These calculated values have been blurred a little, so none is exact

- monoclinic ZrO2, interstitial C in the +4 charge state: approximate r2SCAN long-range migration barrier (along [0 0 1]) 0.49 eV